Estimated by a model fitted to DFT

C on F's site next to Na on Ca's site in CaF2 [Fm-3m] was studied in surrogate HSE06 (remark: shallow levels aren't counted), where its (0/+1) level relative to the valence band maximum equals 4.82 eV.
Within ML-estimated HSE06, the Si_O-Clᵢ associate in tetragonal SrTiO₃ [I4/mcm, No. 140] (remark: shallow levels aren't counted) is found to have a (+6/+7) level relative to the valence band maximum of 1.49 eV.
Within ML-predicted HSE06, the Mo_Al-Zn_Al associate in sapphire (Al₂O₃) (remark: shallow levels aren't counted) is found to have an acceptor ionization energy (−1/0) of 4.86 eV.
The Kᵢ-Liᵢ associate in C [Fd3̄m, No. 227] was studied in surrogate HSE06, where its pairing energy (positive means attraction) for Kᵢ• + Liᵢ′ -> (Kᵢ–Liᵢ)× equals 2.65 eV.
The Ge_Mg-Crᵢ associate in MgO was studied in surrogate HSE06, where its pairing energy (positive means attraction) for Ge_Mg′′ + Crᵢ× -> (Ge_Mg–Crᵢ)′′ equals 1.66 eV.
Within ML-predicted r²SCAN, vacancy-assisted diffusion of substitutional Mg on Si sites in TiSi₂ [Fddd, No. 70] (C54) is found to have a migration barrier of 1.25 eV.
Hf on In's site next to S on O's site in bixbyite In2O3 [Ia-3] was studied in surrogate HSE06, where its pairing energy (positive means attraction) for Fermi level at the host's own trapped hole's level equals -1.72 eV.
Ti incorporated on the Ga sublattice next to vanadium in an interstitial position in GaN was studied in ML-HSE06, where its pairing energy (positive means attraction) for Ti_Ga• + vanadiumᵢ• -> (Ti_Ga–vanadiumᵢ)•• equals 0.04 eV.
Within ML-predicted r²SCAN, vacancy-assisted diffusion of substitutional Re on Ge sites in Ge (1- charge state) is found to have a migration barrier of 1.86 eV.
Within ML-predicted HSE06, the As_O-Y_Hf associate in ferroelectric orthorhombic HfO₂ (remark: shallow levels aren't counted) is found to have a (−2/0) level relative to the valence band maximum of 2.77 eV.
Within ML-HSE06, the Cᵢ-Kᵢ associate in 3C-SiC [F4̄3m, No. 216] is found to have a pairing energy (positive means attraction) for Cᵢ• + Kᵢ• -> (Cᵢ–Kᵢ)•• of 0 eV.
Within ML-predicted HSE06, N on O's site next to Te on O's site in Cu2O [Pn-3m] (remark: shallow levels aren't counted) is found to have a (−1/+1) level relative to the valence band maximum of 0.94 eV.
Within ML-estimated HSE06, the Pd_Si-Feᵢ associate in Si (remark: shallow levels aren't counted) is found to have an acceptor ionization energy (−1/0) of 0.95 eV.
Nb on Si's site next to interstitial Mn in ZrSiO4 [I41/amd] was studied in estimated HSE06, where its pairing energy (positive means attraction) for p-type limit, E_F = E_v equals -1.13 eV.
Within ML-estimated HSE06, the Hᵢ-Nᵢ associate in AlN is found to have a pairing energy (positive means attraction) for Hᵢ′ + Nᵢ′ -> (Hᵢ–Nᵢ)′′ of 0.43 eV.
Within surrogate HSE06, Fe on Zr's site next to P on Hf's site in HfZrO4 [Pc] (an ordered alloy) (remark: shallow levels aren't counted) is found to have a (+1/+2) level relative to the valence band maximum of 0.78 eV.